compound; space group; theory; Curie Weiss temperature [K]
CuB2SnO6; P-1, triclinic; ML-r²SCAN+U; -5